Surrogate-model predictions

ML-estimated DFT-HSE06 gives the La–Hf complex (LaB–HfB) in c-boron nitride a binding energy (positive if they attract) (Hf_B(-1) + La_B(0) → Hf_B–La_B(-1)) of 1.05 eV.

ML-DFT-r2SCAN predicts that Cu migration by the vacancy mechanism in Al in Fm-3m (fcc, on Al's site, paired with a vacancy of Al) has a migration barrier of 0.76 eV.

ML-DFT-HSE06 gives the P–Na complex (PN–NaGa) in gallium nitride (remark: shallow levels aren't counted) a transition level above valence band (+5/+4) of 0.17 eV.

ML-predicted DFT-HSE06 gives the Au–Ag complex (AuSi–AgSi) in silicon a binding energy (positive if they attract) (Ag_Si(0) + Au_Si(+1) → Ag_Si–Au_Si(+1)) of 1.63 eV.

estimated DFT-HSE06 predicts that the complex formed by vanadium in an interstitial position and Nb replacing Hf in monoclinic hafnium oxide has a binding energy (positive if they attract) (Nb_Hf(-1) + vanadium_i(-1) → Nb_Hf–vanadium_i(-2)) of 0.4 eV.

ML-predicted DFT-r2SCAN gives vacancy-mediated Si diffusion on the O sublattice in zirconia in #14 (monoclinic, charge state +2) a migration barrier of 2.46 eV.

surrogate DFT-HSE06 gives the Sc–La complex (ScHf–LaHf) in HZO in #7 (chemically ordered alloy) a binding energy (positive if they attract) (Fermi level at the conduction band's bottom) of -0.12 eV.

ML-DFT-HSE06 gives the vacancy–Sb complex (VAl–SbAl) in corundum (alumina) (remark: shallow levels aren't counted) a transition level above valence band (0/-1) of 1.26 eV.